## hexagonal Mg (10-10)/cubic InP (110)
ML-r²SCAN+rVV10 results
remark: this method failed a lab check
work per unit area to separate the interface into two free surfaces: 1.2 J/m2

## ReSi on top of 4H-SiC (000-1)
ML-r²SCAN results
interfacial energy per unit area (γ_int): 1.9 J/m2

## BiAg₅S₄ [Immm], substitutional Tb on the Ag site, in the growth that favours it most
ML-r²SCAN+rVV10 with HSE06 band edges results
remark: further charges may be stable
formation energy ΔEf with the Fermi level at the center of the bandgap: 1.1 eV

## Pb3F8 [P21/c], (010)-oriented surface, from the bulk band edges
ML-HSE06 results
VBM depth below vacuum: 8.6 eV

## Be5NbRh4 [P4/mmm]
ML-r²SCAN results
predicted band-gap energy: 0.0 eV

## Pa2CrO5 [Pca21]
ML-r²SCAN+U results
compression modulus: 157 GPa

## Ba0.5Sr0.5Sn0.5Ge0.5O3/NaTaO3 heterostructure, strained to LaGaO3 (001)
an ML model of a dielectric-dependent hybrid with spin–orbit coupling results
remark: this method failed a lab check
CBM of NaTaO3 relative to Ba0.5Sr0.5Sn0.5Ge0.5O3: 1.4 eV

## Cu2HgSiTe4 [I-42m], Ni_Si defect
ML-HSE06 results
remark: further charges may be stable
acceptor ionization energy (0/1-): 0.1 eV

## CaHf3N4 [I4/mmm]
ML-r²SCAN results
intraband plasma frequency: 6.0 eV

## La3O2S2 [C2/m]
ML-r²SCAN+rVV10 results
E_f: -3.1 eV atom⁻¹

## C12H8O2S [P21], (21-2)-oriented surface
ML-r²SCAN+rVV10 results
γ_surf: 0.1 J/m2

## K3Sc2(PO4)3 [C2/c]
ML-r²SCAN results
electron band mass: 7 m₀